Machine-learning estimates, not calculations

Q: What does ML-estimated HSE06 give for the nearest-neighbour configuration of the Cd_C substitutional defect and In substituting for C in 3C-SiC (space group F-43m) (remark: shallow levels aren't counted)?
A: The distance of the +2/+1 level below the conduction band is 1.91 eV.

Task: estimate the estimated HSE06 result for a complex of a single W atom replacing Hf and the Ta_Hf substitutional defect at nearest-neighbour separation in monoclinic HfO2 (remark: shallow levels aren't counted).
Answer: position of the +3/+2 level above the VBM 2.63 eV

Task: estimate the ML-estimated HSE06 result for Nb on the Ga site paired with a Ga vacancy in charge state -3 in GaN (space group P63mc) (wurtzite).
Answer: energy barrier for diffusion (excluding formation) 2.57 eV

Q: What does ML-predicted HSE06 give for Ga migration by the interstitial mechanism in Si (space group Fd-3m) (diamond-cubic, charge -1)?
A: The migration energy is 0.98 eV.

Task: estimate the surrogate r2SCAN result for Au atom at an interstitial site [+1] in ZrO2 (monoclinic).
Answer: rate-limiting migration barrier 2.4 eV

Q: What does ML-r2SCAN give for substitutional Cu on the Al sublattice diffusing with a Al vacancy in the -5 charge state in Al2O3 (space group C2/m) (θ-phase)?
A: The migration barrier is 2.1 eV.

Q: What does surrogate HSE06 give for a vacancy on the O sublattice immediately neighbouring La occupying one Si site in ZrSiO4 (space group I41/amd) (remark: shallow levels aren't counted)?
A: The transition level above valence band (-1/-2) is 6.11 eV.

Task: estimate the ML-predicted HSE06 result for Be(Zn) diffusing via V(Zn) carrying total charge -2 in ZnSe (space group F-43m) (zinc-blende).
Answer: rate-limiting migration barrier 1.5 eV